Machine-learning estimates, not calculations

TaRu(110)/NiGe(011) junction by ML-estimated r2SCAN+rVV10 => ideal work of separation (W_sep) 3.74 J/m²
AlB2(0001)/Cr2AlC(0001) junction by ML-estimated r2SCAN+rVV10 => ideal work of separation (W_sep) 5.21 J/m²
YGe(111)/Al(100) junction by ML-estimated r2SCAN+rVV10 => ideal work of separation (W_sep) 1.79 J/m²
P63/mmc MnSb(10-11) on Fm-3m PtIn2(111) by ML-estimated r2SCAN+rVV10 => ideal work of separation (W_sep) 1.54 J/m²
P4/mmm FePt(101) on C2/c CaAl4O7(100) by ML-estimated r2SCAN+rVV10 (remark: this method failed a lab check: work of separation) => ideal work of separation (W_sep) 0.8 J/m²
Au(100)/MnF2(101) junction by ML-estimated r2SCAN+rVV10 (remark: this method failed a lab check: work of separation) => ideal work of separation (W_sep) 0.57 J/m²
Ti-terminated PbTiO3(100) covered by Pd(001) by ML-estimated r2SCAN+rVV10 (remark: this method failed a lab check: a work of adhesion's change between two substrates) => separation work 1.4 J/m²
TiSe(10-10)/NbGa3(112) junction by ML-estimated r2SCAN+rVV10 => ideal work of separation (W_sep) 1.47 J/m²
TaS2(0001)/CrB4(100) junction by ML-estimated r2SCAN+rVV10 => ideal work of separation (W_sep) 2.69 J/m²
P42/m La2Pd2O5(110) on P63/mmc WS2(0001) by ML-estimated r2SCAN+rVV10 => ideal work of separation (W_sep) 0.58 J/m²
TlCl(100)/Bi2SiO5(100) junction by ML-estimated r2SCAN+rVV10 => ideal work of separation (W_sep) 0.33 J/m²
NbSb2(20-1)/NbIr(100) junction by ML-estimated r2SCAN+rVV10 => ideal work of separation (W_sep) 2.98 J/m²
Na(110)/Cs2O(0001) junction by ML-estimated r2SCAN+rVV10 (remark: this method failed a lab check: work of separation) => ideal work of separation (W_sep) 0.16 J/m²
Nd2O3(01-11)/MgAl2C2(0001) junction by ML-estimated r2SCAN+rVV10 => ideal work of separation (W_sep) 1.14 J/m²
HfSi2(010)/CaSO4(010) junction by ML-estimated r2SCAN+rVV10 (remark: this method failed a lab check: work of separation) => ideal work of separation (W_sep) 0.62 J/m²
SrTiO3(110)/hexagonal MoS2(0001) junction by ML-estimated r2SCAN+rVV10 => ideal work of separation (W_sep) 0.32 J/m²